According to ML-r2SCAN and r2SCAN+rVV10, Sc$_2$SiNi$_2$Se$_6$S$_3$ [C222$_1$] has a static dielectric constant of 16.